Calculated results with some random noise added

approximate DFT-HSE06 predicts that a native O interstitial adjacent to a native O interstitial in GaInO$_{4}$Zn in P2/m, #10 (an ordered alloy) has a trap depth E$_{c}$ − E$_{t}$ (2+/0) of 1.72 eV.
approximate DFT-HSE06 gives interstitial H adjacent to a substitutional vanadium impurity at the Si site in 4H-CSi a trap depth E$_{c}$ − E$_{t}$ (0/-) of 0.73 eV.
approximate DFT-HSE06 predicts that a substitutional Sr impurity at the Hf site adjacent to a substitutional N impurity at the O site in ferroelectric orthorhombic HfO$_{2}$ has a trap depth E$_{c}$ − E$_{t}$ (0/-) of 3.68 eV.
approximate DFT-HSE06 predicts that C on O's site in hexagonal La2O3 in P-3m1 has a trap depth E$_{c}$ − E$_{t}$ (0/-) of 2.29 eV.